Surrogate-model predictions

We ran ML-estimated r2SCAN+rVV10 on F-43m NbFeSb(110) on I41/amd BaCu2O2(001) and found that its interfacial work of separation is 1.9 J/m^2.
When Ti5Si3(10-10) [P6_3/mcm]/Ta3AlC2(0001) [P6_3/mmc] is calculated with ML-estimated r2SCAN+rVV10, the interfacial work of separation is 4.9 J/m^2.
When Pm-3m CoAl(110) on R-3 CaSnF6(01-12) is calculated with ML-estimated r2SCAN+rVV10 (remark: this method failed a lab check: work of separation), the interfacial work of separation is 0.6 J/m^2.
We ran ML-estimated r2SCAN+rVV10 on ScAl3(111) [Pm-3m]/Pd4S(100) [P-42_1c] and found that its interfacial work of separation is 4.3 J/m^2.
We ran ML-estimated r2SCAN+rVV10 on Mg(10-10) [P6_3/mmc]/SrCaGe(001) [Pnma] (remark: this method failed a lab check: work of separation) and found that its interfacial work of separation is 0.9 J/m^2.
We ran ML-estimated r2SCAN+rVV10 on AlGaN2(010) [Pmc2_1] [wurtzite (10-10)]/Cu2CdSiS4(110) [Pmn2_1] and found that its interfacial work of separation is 0.8 J/m^2.
We ran ML-estimated r2SCAN+rVV10 on Cu2HgGeS4(001) [I-42m]/FeP2(101) [Pnnm] and found that its interfacial work of separation is 1.1 J/m^2.
We ran ML-estimated r2SCAN+rVV10 on CaAg(111) [Cmcm]/Cd(10-10) [P6_3/mmc] and found that its interfacial work of separation is 1.6 J/m^2.